ML-r2SCAN, quasi-harmonic to first order gives Mg4CdS5 (Cmc21) a mean linear thermal expansion at 300 K by r2SCAN of 5.1 10⁻⁶/K.

ML-r2SCAN predicts that FeGaPbSe3 (Amm2) (remark: without LO-TO splitting) has a highest zone-center phonon frequency of 277 cm⁻¹.